Source of all values: a machine-learned model estimating the named method's output, not calculations or measurements. Some random noise has been added.

As for one C atom in place of a host Ge atom at the plane of contact between TiSi2 and Ge(111) (remark: an idealized interface), the segregation energy per dopant atom with estimated r2SCAN comes out at -2.2 eV.
The estimated r2SCAN prediction for the solute segregation energy (energy with the dopant at its preferred interface site less that with it in the semiconductor) of an interface between Yb and Si(001) containing one Ti atom in an interstitial position (remark: an idealized interface) is about 0.04 eV.
For a system consisting of the B_i defect at the junction of Ir and Si(111) (remark: an idealized interface), the estimated r2SCAN segregation energy (dopant energy at the best interface site minus that inside the semiconductor) is -4.1 eV.
Modelling Te substituting for Ge at an interface site in the C49-TiSi2/Ge(001) stack (remark: an idealized interface) with estimated r2SCAN, one finds that the segregation energy (dopant energy at the best interface site minus that inside the semiconductor) is -3.05 eV.
Q: What is the estimated r2SCAN interfacial dopant segregation energy for an extra Ag atom between lattice sites at the junction of VPt2 and Si(110) (remark: an idealized interface)? A: -2.4 eV.
For the Sn-on-Si substitution placed at the TiSb (relaxed from COD 1531830)-on-Si(001) interface (remark: an idealized interface), estimated r2SCAN gives the segregation energy (negative when the best interface site is more stable than a site inside the semiconductor) as -0.3 eV.
We consider the Ni2Si/Ge(001) heterointerface hosting Be on a host lattice site (remark: an idealized interface), for which the estimated r2SCAN bulk-to-interface segregation energy is -0.6 eV.
If estimated r2SCAN is used for Se occupying one Si site at the PdGe/Si(111) interface (remark: an idealized interface), the resulting segregation energy (dopant energy at the best interface site minus that inside the semiconductor) is about -1.80 eV.
The estimated r2SCAN data give the segregation energy for the Ge-on-Si substitution at the interface of La on Si(001) (remark: an idealized interface) as about -0.2 eV.
Within estimated r2SCAN, the solute segregation energy (energy with the dopant at its preferred interface site less that with it in the semiconductor) for the ZrRu/Ge(111) interface with Zn occupying one Ge site (remark: an idealized interface) comes to -1.0 eV.
System: a single Ru interstitial at the EuSi2/Si(001) interface (remark: an idealized interface); functional: estimated r2SCAN; interface segregation energy (lowest-energy interface site minus semiconductor bulk site): -3.4 eV.
The estimated r2SCAN prediction for the best-site segregation energy (interface minus semiconductor interior) of one N atom in an interstitial position at an interface site in the amorphous Lu2O3/Ge(001) stack (remark: an idealized interface; a learned potential made the glass) is -1.1 eV.
